ML-DFT (PBEsol) gives Sm2InTe [Cmcm, no. 63] an electron-phonon resistivity at 300 K of 48 micro-ohm cm. ML-r2SCAN meta-GGA predicts that Pd5Rh5Cu2 [C2/m] has an electron-phonon resistivity at 300 K of 20 micro-ohm cm.